None of the values below was calculated or measured; each is a machine-learned estimate of what the named method would yield. Some random noise has been added.

In the ML-estimated HSE06 description of the P_Zn substitutional defect as a nearest neighbour of Se at a site normally held by Te in ZnTe, the binding energy (neutral pair relative to its separate neutral parts, positive if bound) is 0.4 eV.
Density functional theory with ML-estimated HSE06 puts the defect-pair binding energy (all species neutral, positive for attraction) for Mn at an interstitial site paired with one Bi atom in place of a host Mo atom at nearest-neighbour distance in bulk 2H-MoS2 at 1.54 eV.
If you need the defect binding energy (pair and separate parts all uncharged, positive means bound) for the Ru-on-Zn substitution and an empty O lattice site in adjacent positions in the ZnO (P63mc) lattice, ML-estimated HSE06 gives about 0.9 eV.
The ML-estimated HSE06 value of the pair binding strength (energy by which the neutral pair lies below its separate neutral constituents) for the nearest-neighbour pair of a single Na interstitial and substitutional Li on the Zn site in wurtzite ZnO is about 3.4 eV.
Applied to an extra vanadium atom between lattice sites in the first coordination shell of the vanadium interstitial in SiC (F-43m), ML-estimated HSE06 gives the pair binding energy (energy of the isolated neutral defects minus that of the neutral pair) as about 2.3 eV.
ML-estimated HSE06 | the first-neighbour pair formed by Sb at a site normally held by Se and substitutional Cr on the Mo site in monolayer MoSe2 | binding energy (drop in energy from two distant neutral defects to one neutral pair) | about 0.5 eV
In ML-estimated HSE06, the neutral-state binding energy associated with Se on the P sublattice next to a single Ti interstitial in GaP is 0.1 eV.
Modelling an extra W atom between lattice sites directly beside an interstitial Zn atom in litharge-type SnO with ML-estimated HSE06, one finds that the defect-pair binding energy (all species neutral, positive for attraction) is 0.80 eV.
For In substituting for La directly beside a single Ti interstitial in LaAlO3 (remark: all defects neutral), ML-estimated HSE06 gives the defect-pair binding energy as 4.3 eV.
ML-estimated HSE06 predicts the pair dissociation energy (energy needed to split the neutral pair into isolated neutral defects) for one Ni atom in an interstitial position and substitutional Fe on the B site on neighbouring sites in cubic BN to be 2.4 eV.
Entry for an interstitial H atom paired with one Co atom in place of a host Al atom at nearest-neighbour distance in zinc-blende AlAs: ML-estimated HSE06 neutral binding energy (referenced to the two isolated neutral defects, positive if pairing is favoured) = 1.7 eV.
Method: ML-estimated HSE06; property: pair binding strength (energy by which the neutral pair lies below its separate neutral constituents); structure: the 1NN complex of one W atom in an interstitial position with an extra Mo atom between lattice sites in Ga2O3; value: about 0.9 eV.
The value we adopt for the ML-estimated HSE06 neutral-state binding energy of Si2N2O (Cmc21) with the Sc_N substitutional defect sitting right next to a single Re atom replacing Si is about 3.7 eV.
This section concerns the nearest-neighbour pair of B on the Si sublattice and Ag at an interstitial site in orthorhombic Si2N2O, whose binding energy (drop in energy from two distant neutral defects to one neutral pair) in ML-estimated HSE06 is 4.8 eV.
